Predictions of a model fitted to DFT (not simulated directly):

* Hf5In3 (P4/mmm): ML-r2SCAN ρλ product along the least favorable axis 37.2 ×10⁻¹⁶ Ω m²
* Mo4AlGeC2 (P-6m2, No. 187): ML-r2SCAN ρλ product along the least favorable axis 29.0 ×10⁻¹⁶ Ω m²